# Neural-network predictions

With ML-r²SCAN+rVV10, we obtain for glassy Ge4Te8Se88 (remark: a learned potential made the glass) a formation energy per atom (E_form) of 0.07 eV atom⁻¹.

With ML-r²SCAN+rVV10, we obtain for glassy (In2O3)0.408(Ga2O3)0.131(SiO2)0.262(ZnO)0.2 (remark: a learned potential made the glass) a formation energy per atom (E_form) of -2.03 eV atom⁻¹.

With ML-r²SCAN+rVV10, we obtain for glassy (SnO2)0.773(In2O3)0.136(HfO2)0.091 (remark: a learned potential made the glass) a formation energy per atom (E_form) of -1.91 eV atom⁻¹.

Calculations on glassy Hf22P38S40 with ML-r²SCAN+rVV10 (remark: a learned potential made the glass) yield a formation energy per atom (E_form) of -0.86 eV atom⁻¹.

With ML-r²SCAN+rVV10, we obtain for glassy Ca20Ag17In12Se51 (remark: a learned potential made the glass) a formation energy per atom (E_form) of -0.84 eV atom⁻¹.

With ML-r²SCAN+rVV10, we obtain for amorphous Si73La27 oxynitride with 50% N (remark: a learned potential made the glass) a formation energy per atom (E_form) of -2.22 eV atom⁻¹.

Calculations on glassy (TiO2)0.655(Al2O3)0.149(SnO2)0.115(SiO2)0.08 with ML-r²SCAN+rVV10 (remark: a learned potential made the glass) yield a formation energy per atom (E_form) of -3.10 eV atom⁻¹.

With ML-r²SCAN+rVV10, we obtain for amorphous Ti48Ba29Pb23 oxide (remark: a learned potential made the glass) a formation energy per atom (E_form) of -2.98 eV atom⁻¹.

Calculations on glassy Mo5P32N13H50 (mass density 1.886 g cm⁻³) with ML-r²SCAN+rVV10 (remark: a learned potential made the glass) yield a formation energy per atom (E_form) of -0.20 eV atom⁻¹.

Calculations on amorphous Co59B15P26 with ML-r²SCAN (remark: a learned potential made the glass) yield a formation energy per atom (E_form) of -0.19 eV atom⁻¹.

Calculations on amorphous Hf73Mg14Si7Al6 oxide with ML-r²SCAN+rVV10 (remark: a learned potential made the glass) yield a formation energy per atom (E_form) of -3.58 eV atom⁻¹.

With ML-r²SCAN+rVV10, we obtain for amorphous Zr82Sr11Ta7 oxide (remark: a learned potential made the glass) a formation energy per atom (E_form) of -3.60 eV atom⁻¹.

With ML-r²SCAN+rVV10, we obtain for glassy (SiO2)0.667(K2O)0.28(Al2O3)0.053 (remark: a learned potential made the glass) a formation energy per atom (E_form) of -2.81 eV atom⁻¹.

Calculations on glassy Si0.77B0.23O1.466N0.279 with ML-r²SCAN+rVV10 (remark: a learned potential made the glass) yield a formation energy per atom (E_form) of -2.52 eV atom⁻¹.

Calculations on amorphous Nb56Se44 oxide with ML-r²SCAN+rVV10 (remark: a learned potential made the glass) yield a formation energy per atom (E_form) of -2.14 eV atom⁻¹.

With ML-r²SCAN+rVV10, we obtain for glassy Ni18C29N24H29 (mass density 2.820 g cm⁻³) (remark: a learned potential made the glass) a formation energy per atom (E_form) of 0.12 eV atom⁻¹.

With ML-r²SCAN+rVV10, we obtain for glassy (Al2O3)0.802(HfO2)0.09(MgO)0.108 (remark: a learned potential made the glass) a formation energy per atom (E_form) of -3.25 eV atom⁻¹.

With ML-r²SCAN+rVV10, we obtain for glassy Si0.53B0.47O0.757N0.672 (remark: a learned potential made the glass) a formation energy per atom (E_form) of -1.84 eV atom⁻¹.

Calculations on glassy Si42H58 (at.%, mass density 1.882 g cm⁻³) with ML-r²SCAN+rVV10 (remark: a learned potential made the glass) yield a formation energy per atom (E_form) of 0.14 eV atom⁻¹.

With ML-r²SCAN+rVV10, we obtain for glassy Ge23As22Se55 (remark: a learned potential made the glass) a formation energy per atom (E_form) of -0.11 eV atom⁻¹.

Calculations on glassy Si18B14Te34S34 with ML-r²SCAN+rVV10 (remark: a learned potential made the glass) yield a formation energy per atom (E_form) of -0.33 eV atom⁻¹.

With ML-r²SCAN+rVV10, we obtain for amorphous Se87Ti13 oxide (remark: a learned potential made the glass) a formation energy per atom (E_form) of -1.31 eV atom⁻¹.

Calculations on glassy Nb22P36S42 with ML-r²SCAN+rVV10 (remark: a learned potential made the glass) yield a formation energy per atom (E_form) of -0.51 eV atom⁻¹.

With ML-r²SCAN+rVV10, we obtain for glassy Si55N25O4H16 (mass density 2.644 g cm⁻³) (remark: a learned potential made the glass) a formation energy per atom (E_form) of -0.46 eV atom⁻¹.